Surrogate-model predictions

surrogate r2SCAN+rVV10 gives Pm-3m ZrIr3(100) on P63/mmc Ru(0001) an interface separation energy of 5.35 J/m².

surrogate r2SCAN+rVV10 predicts that I4/mcm Cr5B3(112) on I4/mmm Ba2PbO4(112) (remark: this method failed a lab check: work of separation) has an interface separation energy of 3.53 J/m².

surrogate r2SCAN+rVV10 predicts that hexagonal C (0001)/Ni2Si (101) has an interface separation energy of 0.56 J/m².

surrogate r2SCAN+rVV10 predicts that P21/m HfTe3(001) on Fm-3m Cu(110) has an interface separation energy of 1.34 J/m².

surrogate r2SCAN+rVV10 gives P63/mmc V2AlC(0001) on F-43m GaSb(111)B (remark: this method failed a lab check: work of separation) an interface separation energy of 3.43 J/m².

surrogate r2SCAN+rVV10 predicts that Pnnm Zr2Se(100) on I4/mmm Ba2HfS4(110) (remark: this method failed a lab check: work of separation) has an interface separation energy of 0.95 J/m².

surrogate r2SCAN+rVV10 predicts that PdCu3 (100)/HoTl (110) has an interface separation energy of 2.99 J/m².

surrogate r2SCAN+rVV10 predicts that Fm-3m TaN(100) on Pmmn Cu3Sn(001) has an interface separation energy of 1.72 J/m².

surrogate r2SCAN+rVV10 gives HoHg (100)/Pd20Te7 (11-20) an interface separation energy of 3.45 J/m².

surrogate r2SCAN+rVV10 gives ScAlO3 (100)/c-BN (110) an interface separation energy of 2.06 J/m².

surrogate r2SCAN+rVV10 predicts that I4/mmm ZrH2(101) on I4/mmm Rb2HgO2(001) (remark: this method failed a lab check: work of separation) has an interface separation energy of 0.23 J/m².

surrogate r2SCAN+rVV10 predicts that ErMg (111)/Ta3AlC2 (0001) has an interface separation energy of 3.69 J/m².

surrogate r2SCAN+rVV10 gives WP2 (010)/BaPd (010) an interface separation energy of 1.48 J/m².

surrogate r2SCAN+rVV10 predicts that LaZn (110)/PrPt2 (111) has an interface separation energy of 2.66 J/m².

surrogate r2SCAN+rVV10 predicts that Pbcn W2C(010) on P63/mmc Li3As(10-11) (remark: this method failed a lab check: work of separation) has an interface separation energy of 2.12 J/m².

surrogate r2SCAN+rVV10 predicts that Cmcm CaTi2O4(010) on Fm-3m Au(100) has an interface separation energy of 2.07 J/m².

surrogate r2SCAN+rVV10 gives Fe3Al2Si4 (010)/BaZnF4 (010) (remark: this method failed a lab check: work of separation) an interface separation energy of 0.82 J/m².

surrogate r2SCAN+rVV10 gives Nb4O5 (100)/LaTaO4 (100) (remark: this method failed a lab check: work of separation) an interface separation energy of 1.72 J/m².

surrogate r2SCAN+rVV10 gives Pd2Ge (10-10)/Mo3Al2C (100) an interface separation energy of 3.98 J/m².

surrogate r2SCAN+rVV10 predicts that TaN (10-10) (P-6m2)/fcc Co (100) has an interface separation energy of 3.23 J/m².

surrogate r2SCAN+rVV10 predicts that Os (0001)/NbB (010) has an interface separation energy of 5.43 J/m².

surrogate r2SCAN+rVV10 predicts that Pmn21 Ag3PS4(010) on I4/mmm Bi2O2Se(101) has an interface separation energy of 0.43 J/m².

surrogate r2SCAN+rVV10 gives Na (110) in contact with CrB-structured YSi (111) (remark: this method has passed no lab check, and failed one on pairs that react) a work of interfacial separation per unit area of 0.83 J/m².

surrogate r2SCAN+rVV10 gives Rh (001) in contact with C40-structured TaSi2 (11−21) (remark: this method has passed no lab check, and failed one on pairs that react) a work of interfacial separation per unit area of 5.16 J/m².